Surrogate-model predictions

Formula	Space group	System	Method	Remark	Result
α-quartz SiO2	-	interstitial N next to interstitial O	ML-estimated HSE06	shallow levels aren't counted	energy of the 0/-1 transition above the valence band top 4.05 eV
polar orthorhombic HfO2	-	K_i-Na_i complex	ML-estimated HSE06	shallow levels aren't counted	location of ε(0/-2) above the valence band edge 5.73 eV
3C-SiC	-	carbon vacancy beside a gallium atom occupying a carbon site	ML-HSE06	shallow levels aren't counted	transition level for 0/-1 relative to the VBM 2.1 eV
alpha-Al2O3	R-3c	Hf at an Al site paired with a Ta_Al substitution	estimated HSE06	shallow levels aren't counted	thermodynamic +3/+2 level above the valence band 3.98 eV
wurtzite GaN	-	interstitial fluorine beside tin on the gallium site	surrogate HSE06	shallow levels aren't counted	transition level above valence band (+2/0) 0.12 eV
quartz-type GeO2	-	B at a site normally held by Ge immediately neighbouring an extra F atom between lattice sites	ML-predicted HSE06	shallow levels aren't counted	thermodynamic charge transition level (0/-1) from the valence band 2.55 eV
silicon	-	Ag_Si substitution next to interstitial Fe	surrogate HSE06	shallow levels aren't counted	ε(0/-1) above the valence band maximum 0.71 eV
C	Fd-3m	extra, interstitial Fe atom beside O at a C site	ML-HSE06	shallow levels aren't counted	(+2/+1) level measured from the valence band maximum 0.44 eV
β-Ga2O3	-	nearest-neighbor pair of a Mn interstitial and Si at a Ga site	surrogate HSE06	shallow levels aren't counted	location of ε(+3/+2) above the valence band edge 2.27 eV